Estimates from a network trained on simulations for materials that may not exist

RhSi(110) [P213] deposited on Ge(110) [Fd-3m], lattice match 2 by ML-r²SCAN+rVV10 → interfacial dipole energy 0.4 eV
ThOSe(001) [P4/nmm] deposited on GaAs(100) [F-43m], lattice match 2 by ML-r²SCAN+rVV10 → interfacial dipole energy 0.0 eV
HoRh(100) [Pm-3m] deposited on KN3(001) [I4/mcm] by ML-r²SCAN+rVV10 → interfacial dipole energy 0.2 eV
Pnma Cs2S(001) on P63mc ZnO(10-10) by ML-r²SCAN+rVV10 → interfacial dipole energy -2.3 eV
Cmc21 Mg2PN3(100) on F-43m GaAs(100), fit 2 by ML-r²SCAN+rVV10 → interfacial dipole energy -2.1 eV
Fm-3m Mg2Ge(111) on P63/mmc MoTe2(0001) by ML-r²SCAN+rVV10 → interfacial dipole energy -0.9 eV
CaTiSiO5(100) [P21/c] deposited on BaTiO3(100) [P4mm], lattice match 2 by ML-r²SCAN+rVV10 → interfacial dipole energy -0.4 eV
ZrSe2(0001) [P-3m1] deposited on AlP(111)A [F-43m] by ML-r²SCAN+rVV10 → interfacial dipole energy 0.5 eV
TiAl(001) [P4/mmm] deposited on Ba4Sb2O(001) [I4/mmm] by ML-r²SCAN+rVV10 → interfacial dipole energy 2.3 eV
Fm-3m Ni(100) on I-42d CaGeN2(001) by ML-r²SCAN+rVV10 → interfacial dipole energy 1.3 eV
Sr3SiO(010) [Pnma] deposited on CaF2(110) [Fm-3m] by ML-r²SCAN+rVV10 → interfacial dipole energy 1.0 eV
FeSe2(010) [Pnnm] deposited on PbTi3O7(001) [P21/m] by ML-r²SCAN+rVV10 → interfacial dipole energy 0.2 eV
Immm CsS(011) on Fm-3m CaSe(100), fit 2 by ML-r²SCAN+rVV10 → interfacial dipole energy -1.3 eV
ZrSi(001) [Cmcm] deposited on RbI(100) [Fm-3m] by ML-r²SCAN+rVV10 → interfacial dipole energy 1.0 eV
Au(111) [Fm-3m] deposited on La2GeI2(0001) [R-3m] by ML-r²SCAN+rVV10 → interfacial dipole energy 0.8 eV
I-42d CdGeAs2(110) on P-421m AgYTe2(001) by ML-r²SCAN+rVV10 → interfacial dipole energy 0.3 eV